Estimates, from a fitted model

ML-estimated energy gap [electron-volts]
YP₃H₅NO₁₀: 6.81
ZrP₂S₆: 2.41
P0.05W0.95Se2: 1.59
Li₂NiSn₁.₆₂Ge₁.₃₈S₈ (space group Fd3̄m): 1.58
LiNaS (space group Pnma): 4.13
Tl₀.₅K₀.₅EuPSe₄: 1.84
AgSe₂Tb: 1.69
PdCrNa₂N₃: 1.06
Nb₂CaN₄: 1.52
MgAlAgTe3: 2.35
La₄Ge₃Se₀.₃S₆O₅.₇: 3.33
ZrCaS₂.₁₄O₀.₈₆: 2.57
RhGeS: 1.04
Fe₄Ti₅Eu₃S₁₇: 0.60
BiAg₃Te₃: 0.70
Sm₃Cs₃As₄S₁₆: 2.35
Ga₁.₈₈Fe₀.₁₂O₃: 4.09
LaS6Sr2Ta: 1.77
ScPSe₃ (space group R3̄): 1.58
BaCuCsS₃: 1.49
Mo₂HgGa₂S₈: 1.86
CaMg2GaN3: 2.89
BiAgIn₀.₂S₆P₁.₈: 1.68
SrPdSe₂O₆: 2.44